Rough figures, taken from calculations and perturbed at random

| Compound | Case | Method | Remark | Result |
|---|---|---|---|---|
| A-La2O3 | point defect Hf_La | approximate HSE06 | - | (+1/-1) transition level above the valence band 5.58 eV |
| alpha-quartz SiO2 | nearest-neighbor Zr_Si–F_i pair | approximate HSE06 | Zr_Si–F_i(+1) can rearrange into a lower defect; Zr_Si–F_i can rearrange into a lower defect; the host may rearrange around Zr_Si–F_i(+1) | (+1/0) donor level above the valence band 1.04 eV |
| monoclinic HfO2 | nearest-neighbor Al_Hf–Ta_Hf pair | approximate HSE06 | - | (+1/0) donor level above the valence band 0.47 eV |